Estimates, from a fitted model

Exercise 4. Use the fact that the ML-estimated cell parameter a of Fm-3m NiIn3Ag3S7 is 7.51 ångströms.
Exercise 4. Use the fact that the ML-estimated cell parameter a of P63/mmc Ho8.72RuAl4.28 is 9.38 ångströms.